ML-r²SCAN gives BaCuGaSi2 (I-4m2) a plasma energy ħω_p of 3.2 eV.

ML-r²SCAN predicts that V2FeIrRh2 (Pmc21) has a plasma energy ħω_p of 2.7 eV.

ML-r²SCAN predicts that Zr8Ti8ZnIn (P-3m1) has a plasma energy ħω_p of 2.0 eV.

ML-r²SCAN predicts that YMg3Zn4Fe2 (P-1) has a plasma energy ħω_p of 2.9 eV.